Estimated by a model fitted to DFT

tetragonal FeNi(001)/monoclinic strontium dialuminate (001) junction
functional: ML-predicted r2SCAN+rVV10
remark: this method failed a lab check: work of separation
work of separation: 1.9 J/m²

tetragonal titanium trialuminide (001)/monoclinic indium germanate (110) junction
functional: ML-predicted r2SCAN+rVV10
remark: this method failed a lab check: work of separation
work of separation: 2.6 J/m²

orthorhombic scandium monosilicide (001)/hexagonal cobalt(10-10) junction
functional: ML-predicted r2SCAN+rVV10
work of separation: 3.2 J/m²

rhombohedral Bi4Se3(0001)/ferroelectric orthorhombic zirconia(100) junction
functional: ML-predicted r2SCAN+rVV10
remark: this method failed a lab check: work of separation
work of separation: 0.4 J/m²

orthorhombic diniobium carbide (201)/tetragonal platinum(II) sulfide (110) junction
functional: ML-predicted r2SCAN+rVV10
remark: this method failed a lab check: work of separation
work of separation: 3.5 J/m²

tetragonal InGaP2(100) [zincblende (110)]/orthorhombic calcium titanate (001) junction
functional: ML-predicted r2SCAN+rVV10
work of separation: 1.1 J/m²

cubic barium oxide (100)/tetragonal AlGaAs2(100) [zincblende (110)] junction
functional: ML-predicted r2SCAN+rVV10
work of separation: 1 J/m²

hexagonal lanthanum fluoride selenide (10-12)/orthorhombic AlO2H(100) junction
functional: ML-predicted r2SCAN+rVV10
work of separation: 0.7 J/m²

hexagonal palladium silicide (10-10)/cubic calcium oxide (100) junction
functional: ML-predicted r2SCAN+rVV10
remark: this method failed a lab check: work of separation
work of separation: 1.2 J/m²

tetragonal praseodymium oxybromide (001)/rhombohedral sodium yttrium sulfide (0001) junction
functional: ML-predicted r2SCAN+rVV10
work of separation: 0.2 J/m²

orthorhombic CaAg(001)/titanium disilicide (001) (Cmcm) junction
functional: ML-predicted r2SCAN+rVV10
work of separation: 1.7 J/m²

Pnma CoB(110) on Pm-3m ScAl3(111)
functional: ML-predicted r2SCAN+rVV10
work of separation: 3.6 J/m²

trigonal tantalum hemicarbide (0001)/orthorhombic Pt2Ge3(100) junction
functional: ML-predicted r2SCAN+rVV10
work of separation: 4 J/m²

I4/mmm In(110) on P-3m1 La2O3(0001)
functional: ML-predicted r2SCAN+rVV10
remark: this method failed a lab check: work of separation
work of separation: 0.5 J/m²

C15 ZrW2(110)/η′-Cu6Sn5(001) junction
functional: ML-predicted r2SCAN+rVV10
work of separation: 3.8 J/m²

tetragonal yttrium disilicide (001)/orthorhombic bismuth metasilicate (110) junction
functional: ML-predicted r2SCAN+rVV10
remark: this method failed a lab check: work of separation
work of separation: 0.8 J/m²

body-centered tetragonal indium(001)/rhombohedral indium fluoride (01-12) junction
functional: ML-predicted r2SCAN+rVV10
remark: this method failed a lab check: work of separation
work of separation: 0.9 J/m²

Pnma Ru2Si(010) on Fm-3m Cs2TeCl6(110)
functional: ML-predicted r2SCAN+rVV10
remark: this method failed a lab check: work of separation
work of separation: 0.8 J/m²

bcc vanadium(100)/cubic boron arsenide (100) junction
functional: ML-predicted r2SCAN+rVV10
remark: this method failed a lab check: work of separation
work of separation: 3.8 J/m²

F-43m CuCl(110) on P2/c NiWO4(120)
functional: ML-predicted r2SCAN+rVV10
work of separation: 0.4 J/m²

Fm-3m Co2FeAl(111) on P6422 TaSi2(0001)
functional: ML-predicted r2SCAN+rVV10
work of separation: 4.6 J/m²

C15 YNi2(111)/MoSi2-type TaNi2(001) junction
functional: ML-predicted r2SCAN+rVV10
work of separation: 3.6 J/m²

tetragonal InGaSb2(100) [zincblende (110)]/cubic lanthanum aluminate (110) junction
functional: ML-predicted r2SCAN+rVV10
work of separation: 0.8 J/m²

cubic antiperovskite Ca3PN(110)/cubic boron phosphide (100) junction
functional: ML-predicted r2SCAN+rVV10
work of separation: 1.3 J/m²

bcc lithium(100)/cubic rubidium bromide (100) junction
functional: ML-predicted r2SCAN+rVV10
remark: this method failed a lab check: work of separation
work of separation: 0.2 J/m²

cubic BaNbO3(100)/trigonal zirconium ditelluride (0001) junction
functional: ML-predicted r2SCAN+rVV10
work of separation: 1.1 J/m²

cubic lutetium monosulfide (100)/L10 NbIr(110) junction
functional: ML-predicted r2SCAN+rVV10
work of separation: 2.4 J/m²

cubic Ca3SnO(110)/cubic lead telluride (110) junction
functional: ML-predicted r2SCAN+rVV10
work of separation: 1.2 J/m²

bcc niobium(100)/rhombohedral bismuth(0001) junction
functional: ML-predicted r2SCAN+rVV10
work of separation: 2.2 J/m²

Na(110) on Nb2O5(100) (B-type pentoxide structure)
functional: ML-predicted r2SCAN+rVV10
remark: this method failed a lab check: a work of adhesion's change between two substrates
work of separation: 1.4 J/m²

MoSi2-type TaNi2(001)/tetragonal BaHfN2(001) junction
functional: ML-predicted r2SCAN+rVV10
remark: this method failed a lab check: work of separation
work of separation: 1 J/m²

tetragonal titanium diantimonide (101)/orthorhombic strontium bismuth tantalate (100) junction
functional: ML-predicted r2SCAN+rVV10
remark: this method failed a lab check: work of separation
work of separation: 1.6 J/m²